Estimates, from a fitted model

# ML-estimated linear thermal expansion coefficient [10⁻⁶ K⁻¹]; ML-estimated bulk modulus B [GPa]
LaTeAsO6 is 10 100
ScAl6BrO10 is 7.4 150
TiNi0.912Cu0.608Al5 is 13 110
LiCuS [Cmc21] is 19 66
TlMnSbS4 is 16 25
Ba3BN3 is 15 50
Ce2Ti5 is 9 65
Ba0.06Ca0.94S1.968 is 15 57
LuHO2 is 10 110
CaYb2Se4 is 12 59
Ni0.88Cr0.12 [No. 225] is 13 190
FeOH [No. 59] is 18 78
Ni3N2O8 [No. 61] is 16 78
Ti6P is 10 130
LaCo0.92Nb0.08O3 is 11 150
La10Al6Pb is 11 48
Sc3CrO6 [No. 148] is 8 200
CuMg(TiO3)2 is 9 160
Mg2As1.9P0.1O7 is 6.6 110
Cr3Ag4Ge8S21 is 12 38
NbO3 is 5.3 110
TlPd is 18 90
MnIN is 19 26
RbSrBr3 [No. 62] is 36 17
Ta3C6Se4 is 10 49
Sm4SeI6 is 25 22
F0.11Ir0.89 is 6.9 320
Ba3As2 [No. 206] is 17 33
Co2SO4 is 13 90
K2Na2IrO4 is 23 43
Ba2MgBi2O6 is 13 70